## GaCr2V [Ama2], (1 1 0) facet
ML-r2SCAN+rVV10 results
vacuum work function: 4.4 eV